Neural-network predictions for materials that may not exist (not calculations)

Formula	Theory	Remark	Interface separation energy [J m⁻²]
film of Im-3m Mo(100) on I-42d CuAlSe2(101)	ML-r²SCAN+rVV10	this method failed a lab check	2.29
film of R-3m LiPb(11-20) on Pm-3m KZnF3(100)	ML-r²SCAN+rVV10	this method failed a lab check	1.01
film of Pm-3m TmTl(111) on P6_3mc AlN(11-20)	ML-r²SCAN+rVV10	this method failed a lab check	1.87
film of I4_1/a BaMoO4(112) on P-3m1 NiTe2(0001)	ML-r²SCAN+rVV10	this method failed a lab check	0.38
film of P-6m2 NbN(10-10) on P2_1/c Mg3P2O8(011)	ML-r²SCAN+rVV10	this method failed a lab check	0.45
film of F-43m CdS(110) on Fm-3m BaO(100)	ML-r²SCAN+rVV10	this method failed a lab check	0.60
film of Pmmn Cu3Sn(100) on P4/mmm FePt(101)	ML-r²SCAN+rVV10	this method failed a lab check	3.17
film of F-43m SiGe(110) on C2/c Ta2O5(100)	ML-r²SCAN+rVV10	this method failed a lab check	0.95
film of R-3c PrAlO3(11-20) on I-42d AgInS2(110)	ML-r²SCAN+rVV10	this method failed a lab check	1.02
film of F-43m GaAs(110) on P6_3/mmc MoTe2(0001)	ML-r²SCAN+rVV10	this method failed a lab check	0.27
Pbam Y4C5(010) on Fm-3m Ir(111)	ML-r²SCAN+rVV10	this method failed a lab check	3.73
film of Fm-3m Al(111) on R-3c AlF3(0001)	ML-r²SCAN+rVV10	this method failed a lab check	0.65